Machine-learning estimates for known or invented materials

According to ML-DFT-r2SCAN, Ti₆Ga₂As (P3̄m1) has an elastic stiffness C13 of 73 GPa.

At the ML-r2SCAN+rVV10 shifted to the HSE06 gap level, GaPTeS3 (P1) shows a 589 nm birefringence of 0.204.